Estimated by a model fitted to DFT

| Crystal | Symmetry | System | Method | Remark | Result |
|---|---|---|---|---|---|
| Cu | Fm-3m | B migration by the vacancy mechanism, fcc, on Cu's site, paired with a vacancy of Cu | surrogate r2SCAN | - | migration enthalpy 0.97 eV |
| bulk 2H-WSe2 | - | tellurium atom occupying a selenium site next to a hydrogen atom at an interstitial site | ML-estimated HSE06 | - | charge-conserving binding energy for Te_Se(0) + H_i(0) → Te_Se–H_i(0) -0.15 eV |
| o-HfO2 | Pca21 | extra, interstitial F atom beside an In_Hf substitution | estimated HSE06 | - | binding energy at E_F = the host's own trapped hole's level 0.81 eV |
| wurtzite ZnO | - | Ag on Zn's site next to Ba on Zn's site | ML-predicted HSE06 | - | binding energy when E_F lies at the conduction band's bottom 0.08 eV |
| Sc2O3 | - | Sn on interstitial sites carrying total charge +4, bixbyite | estimated r2SCAN | - | activation energy for migration 2.2 eV |
| θ-Al2O3 | - | nearest-neighbour configuration of the O monovacancy and the Sr_Al substitutional defect | estimated HSE06 | - | binding energy for Sr_Al(0) + v_O(+2) → Sr_Al–v_O(+2) 1.84 eV |
| wurtzite GaN | P63mc | single Mo atom replacing Ga in the first coordination shell of Te occupying one N site | ML-estimated HSE06 | shallow levels aren't counted | transition level above valence band (+4/+3) 0.26 eV |
| fluorite CeO2 | - | first-neighbour pair formed by Zr substituting for Ce and I at a site normally held by O | surrogate HSE06 | shallow levels aren't counted | +1/-1 charge-state transition energy above the VBM 3.24 eV |
| 4H-SiC | - | vacancy on the C sublattice as a nearest neighbour of substitutional Se on the C site | ML-estimated HSE06 | - | binding energy (Fermi level at the conduction band's bottom) 2.13 eV |
| 2H-WS2 | - | As-on-W substitution as a nearest neighbour of one Ba atom in place of a host W atom | ML-HSE06 | - | energy gain upon As_W(-1) + Ba_W(-1) → As_W–Ba_W(-2) 0.3 eV |
| low quartz (SiO2) | - | nearest-neighbour pair of the Be_i defect and a single P atom replacing O | estimated HSE06 | - | binding energy of the complex formed via P_O(-1) + Be_i(+2) → P_O–Be_i(+1) 3.77 eV |
| GaSb | - | La_Ga-V_Ga pair, q = +3, zinc-blende | estimated r2SCAN | - | rate-limiting migration barrier 2.06 eV |
| InGaAs2 | P-4m2 | platinum migration by the interstitial mechanism, ordered zinc-blende, charge 0 | ML-estimated r2SCAN | - | energy barrier for diffusion (excluding formation) 0.52 eV |
| GaP | F-43m | Sn atom at an interstitial site carrying total charge 0, zinc-blende | ML-predicted r2SCAN | - | rate-limiting migration barrier 0.81 eV |
| bixbyite In2O3 | - | P in place of one O atom beside a N atom occupying an O site | estimated HSE06 | - | binding energy (positive if they attract) (between neutral defects) 1.94 eV |
| hexagonal La2O3 | P-3m1 | Cd on La's site next to Sc on La's site | ML-predicted HSE06 | - | E_B (neutral) 0.27 eV |
| m-ZrO2 | - | Mg on the Zr sublattice immediately neighbouring one Zn atom in place of a host Zr atom | estimated HSE06 | - | pair binding energy at total charge 0 1.12 eV |
| diamond | - | N substituting for C and an interstitial O atom on neighbouring sites | ML-HSE06 | - | fixed-charge binding energy (q = -1) 4.77 eV |
| YF3 | - | Sb interstitial in charge state -1, orthorhombic | surrogate r2SCAN | - | rate-limiting migration barrier 0.63 eV |
| SnO2 | - | Mo_i^+1, rutile | estimated r2SCAN | - | migration barrier 1.13 eV |
| wurtzite AlN | P63mc | tin in place of one aluminum atom beside silicon in place of one aluminum atom | ML-predicted HSE06 | shallow levels aren't counted | transition level above valence band (+2/0) 3.87 eV |
| ZnTe | F-43m | interstitial boron diffusion, zinc-blende, charge +3 | surrogate HSE06 | - | migration barrier 1.08 eV |
| cubic Y2O3 | Ia-3 | Ga_Y-Na_i pair | ML-HSE06 | - | binding energy associated with Ga_Y(0) + Na_i(+1) → Ga_Y–Na_i(+1) 0.5 eV |
| TiC | - | Br_C + V_C complex, rock-salt | ML-predicted r2SCAN | - | long-range migration barrier 4 eV |
| diamond cubic Si | Fd-3m | extra N atom between lattice sites paired with the I-on-Si substitution at nearest-neighbour distance | ML-estimated HSE06 | - | association energy for I_Si(+2) + N_i(0) → I_Si–N_i(+2) 1.77 eV |
| zinc-blende GaAs | F-43m | boron in place of one gallium atom next to iron in place of one gallium atom | ML-estimated HSE06 | - | binding energy (Fermi level at mid-gap) 0.02 eV |
| Au | Fm-3m | substitutional Ge on the Au sublattice diffusing with a Au vacancy, fcc | ML-r2SCAN | - | rate-limiting migration barrier 0.39 eV |
| Cu2O | Pn-3m | vanadium migration by the interstitial mechanism, cuprite, charge +1 | ML-HSE06 | - | migration barrier 0.75 eV |
| MgO | Fm-3m | Lu_Mg–V_Mg pair [-1], rock-salt | surrogate r2SCAN | - | long-range migration barrier 2.93 eV |
| InGaZnO4 | P2/m | substitutional Ge on the Zn site as a nearest neighbour of Li at a site normally held by Zn, an ordered alloy | estimated HSE06 | - | equilibrium binding energy at mid-gap 0.83 eV |
| zinc-blende InP | F-43m | Sn-on-In substitution as a nearest neighbour of La at a site normally held by In | ML-HSE06 | - | energy released by the reaction La_In(0) + Sn_In(+1) → La_In–Sn_In(+1) 0.03 eV |
| BN | F-43m | vacant N site with substitutional K on the B site as its nearest neighbour | surrogate HSE06 | - | energy gain upon K_B(0) + v_N(+1) → K_B–v_N(+1) 4.94 eV |